Rb2Ni(H2P2O7)2·2H2O in P-1
functional: ML-DFT-HSE06
predicted band gap E_g: 6.47 eV

W3TeO12 in R-3
functional: ML-r2SCAN+U
modulus of rigidity: 93 GPa

aktashite (Hg3Cu6As4S12), Se at the As position (Se_As)
functional: ML-DFT-HSE06
remark: further charges may be stable
(+/0) thermodynamic transition level above the valence band edge: 0.40 eV

P41212 Ti5Si4(100) on P-1 HfZrO4(001) [baddeleyite (001)]
functional: ML-r2SCAN+rVV10
remark: this method failed a lab check
work of separation W_sep: 2.22 J/m²

amorphous Fe43B38Zn19 oxide
functional: ML-r2SCAN+rVV10
remark: a learned potential made the glass
mass density: 4.04 g/cm^3

InSb0.125As0.875–AlSb0.8125As0.1875 heterointerface, pseudomorphic on InP(001)
functional: ML-HSE06+SOC
remark: this method failed a lab check
valence band offset (InAs0.875Sb0.125 relative to AlAs0.1875Sb0.8125): 0.03 eV

Lu4Cu2AgAsSe10 in Pmn21
functional: ML-DFT-r2SCAN
orientation-averaged linear expansion coefficient α(300 K): 10.4 ×10⁻⁶ K⁻¹

ScGa3O6 in Pna21
functional: ML-r2SCANh
remark: without LO-TO splitting
ω_max(Γ): 788 cm⁻¹

non-crystalline germanium-antimony-tellurium-selenium (13 at.% Ge, 26 at.% Sb, 13 at.% Te and 48 at.% Se)
functional: ML-r2SCAN with HSE06's shift
remark: a learned potential made the glass; this method failed a lab check
predicted Tauc band gap: 1.24 eV

Lu5Si3 deposited on Si(111), with Ba segregated at the interface
functional: ML-DFT-r2SCAN
specific interfacial energy: 0.66 J/m²

non-crystalline Y2S3
functional: ML-r2SCAN+rVV10
remark: a learned potential made the glass
formation energy per atom: -2.19 eV per atom

Co4Nb9Sb in I4/mcm
functional: ML-r2SCAN, quasi-harmonic to first order
r2SCAN-calculated average linear thermal expansivity at room temperature: 7.7 ×10⁻⁶ K⁻¹

(0001) Rh2Mg3Ba surface in P-6m2
functional: ML-DFT-r2SCAN
surface energy per unit area: 0.74 J/m²

MgK2F4 in P4_122
functional: ML-DFT-r2SCAN
modulus of rigidity: 25.8 GPa

YSc5Ga10P2Pt8 in Cm
functional: ML-DFT-r2SCAN
ΔE_f: -1.02 eV per atom

non-crystalline Hf10.9Sr9.4Nb8.7La7.2O63.8
functional: ML-r2SCAN+rVV10
remark: a learned potential made the glass
mass density: 6.23 g/cm^3